At the ML-r2SCAN+rVV10 level, rhombohedral Al₆Bi₂Te₁₂P₃S (R3m) (remark: without LO-TO splitting) shows an ω_max(Γ) of 463 1/cm.

According to ML-r2SCAN+rVV10, the (201̄) surface plane of monoclinic In₄Ga₂O₉ (P2₁/c) has an ionisation energy of 6.74 eV.

According to ML-r2SCAN meta-GGA, the (114) surface plane of tetragonal NiInGe (P4/nmm) has a surface energy γ of 0.93 J/m².

According to ML-r2SCAN and r2SCAN+rVV10, triclinic NbAsF₁₀ (P1̄) has a high-frequency dielectric constant of 2.13.